Rough figures, taken from calculations and perturbed at random.

If you need the valence-band offset (AlSb minus Ga2O3) for F-43m AlSb(111)B on R-3c Ga2O3(0001), approximate r²SCAN+rVV10 with HSE06 band edges gives 3.84 eV.
Within approximate r²SCAN+rVV10 with HSE06 band edges, the valence-band offset (Dy2O3 minus Lu2WO6) for Ia-3 Dy2O3(110)/P2/c Lu2WO6(001) (remark: 4f levels left out) comes to 0.33 eV.
Checked the approximate r²SCAN+rVV10 with HSE06 band edges valence-band offset (InGaN2 minus ZnSe) for Pmc2_1 InGaN2(100) [wurtzite (11-20)]/F-43m ZnSe(100) and got -0.1 eV.
Property: valence-band offset (C minus NbFeSb); system: Fd-3m C(110) on F-43m NbFeSb(110); approximate r²SCAN+rVV10 with HSE06 band edges value: 0.40 eV.
Going by approximate r²SCAN+rVV10 with HSE06 band edges, the valence-band offset (Si3Ge minus CaAl4O7) for P-4m2 Si3Ge(210) [diamond structure (310)]/C2/c CaAl4O7(100) should be about 3.36 eV.
Next is R-3m Sr2NBr(10-14)/P2_1/c Pb2O3(10-1), where approximate r²SCAN+rVV10 with HSE06 band edges puts the valence-band offset (Sr2NBr minus Pb2O3) at about 1.04 eV.
Note that the approximate r²SCAN+rVV10 with HSE06 band edges valence-band offset (SiO2 minus ZrO2) for P3_221 SiO2(10-10)/Fm-3m ZrO2(110) is -0.94 eV.
Approximate r²SCAN+rVV10 with HSE06 band edges predicts the valence-band offset (RbPrSe2 minus AgScO2) for R-3m RbPrSe2(10-14)/R-3m AgScO2(01-12) (remark: 4f levels left out) to be about 0.5 eV.
The table lists the approximate r²SCAN+rVV10 with HSE06 band edges valence-band offset (TlSe minus InSe) for I4/mcm TlSe(100)/R3m InSe(0001) as 0.0 eV.
For P-3m1 Mg3Sb2(0001)/F-43m GaP(111)B, the valence-band offset (Mg3Sb2 minus GaP) at the approximate r²SCAN+rVV10 with HSE06 band edges level of theory is about 0.0 eV.
This section concerns P63/m AcBr3(11-20) on I4/mmm Ca4As2O(001), whose valence-band offset (AcBr3 minus Ca4As2O) in approximate r²SCAN+rVV10 with HSE06 band edges is about -3.53 eV.
Approximate r²SCAN+rVV10 with HSE06 band edges | F-43m CdS(110)/P2_1/c Pb2O3(10-1) | valence-band offset (CdS minus Pb2O3) | -0.42 eV
